Learned estimates of DFT results for possibly hypothetical materials (not calculations)

crystal; space group; case; functional; adsorption energy of O by RPBE [eV]
Ag3NbS4; Pmn21; (230) facet; ML-RPBE; 1.8